# Predictions of a model fitted to DFT for materials that may not exist (not calculations)

We ran ML-r2SCAN meta-GGA on hexagonal Sm$_5$NiPb$_3$ [P6$_3$/mcm] and found that its elastic constant C$_{13}$ is 36 GPa.